Properties predicted by machine learning for known or invented materials.

Compound  Space group  Case  Method  Remark  Result
amorphous In–Ge–Se (6 at.% In, 31 at.% Ge and 63 at.% Se)  -  -  ML-r2SCAN meta-GGA  a learned potential made the glass  total dielectric constant (electronic + ionic) 11
interface of In<sub>0.375</sub>Ga<sub>0.625</sub>As<sub>0.3125</sub>P<sub>0.6875</sub> with ZnMgS (Zn fraction 0.0625), strained to In<sub>0.3125</sub>Al<sub>0.25</sub>Ga<sub>0.4375</sub>As (110)  -  -  ML-HSE06 + SOC  this method failed a lab check  valence band offset of In<sub>0.375</sub>Ga<sub>0.625</sub>As<sub>0.3125</sub>P<sub>0.6875</sub> with respect to Zn<sub>0.0625</sub>Mg<sub>0.9375</sub>S 2.1 eV
W<sub>6</sub>OsSi  Pm-3  -  ML-r2SCAN meta-GGA  -  ΔE<sub>f</sub> 0.0 eV per atom
Fr<sub>2</sub>Ag<sub>4</sub>S<sub>3</sub>  C2/m  Fr self-interstitial  ML-r2SCAN with HSE06 band edges  further charges may be stable  E(+/0) - E<sub>VBM</sub> 0.9 eV
PtAg<sub>2</sub>Ga  C2/m  -  ML-r2SCAN meta-GGA  -  plasma energy 6.2 eV
ML WSe<sub>2</sub> covered by a-PNbO<sub>5</sub>  -  -  ML-r2SCAN with hybrid band edges  a learned potential made the glass; this method failed a lab check  conduction band offset of PNbO<sub>5</sub> with respect to WSe<sub>2</sub> -0.3 eV
Ca2Mg3Zr3Ti2N10  P-1  (100) surface  ML-RPBE  -  carbon adsorption energy calculated with the RPBE functional 3.2 eV
Na<sub>2</sub>HfGeO<sub>5</sub>  P4/nmm  Cu dopant on a Na site  ML-r2SCAN with HSE06 band edges  further charges may be stable  E(+/0) - E<sub>VBM</sub> 2.5 eV
Sr<sub>3</sub>ScN<sub>3</sub>  P6<sub>3</sub>/m  -  ML-r2SCAN meta-GGA  -  ΔE<sub>f</sub> -1.1 eV per atom
amorphous Si53C38N9 at 2.428 g/cm³  -  -  ML-r2SCAN meta-GGA  a learned potential made the glass  total dielectric constant (electronic + ionic) 12
In0.375Ga0.625As0.8125Sb0.1875/GaSb on InP(001)  -  -  ML-HSE06 + SOC  this method failed a lab check  valence band offset of In<sub>0.375</sub>Ga<sub>0.625</sub>As<sub>0.8125</sub>Sb<sub>0.1875</sub> with respect to GaSb -0.6 eV
Nb<sub>2</sub>Ge<sub>5</sub>  P4/mbm  neutral Nb monovacancy, under niobium-rich conditions  ML-r2SCAN meta-GGA  -  defect formation energy 1.7 eV